amorphous Al41Hf39Zr20 oxynitride with 5% N by ML-r2SCAN with HSE06's shift (remark: a learned potential made the glass; this method failed a lab check) → predicted Tauc-plot optical bandgap 4.75 eV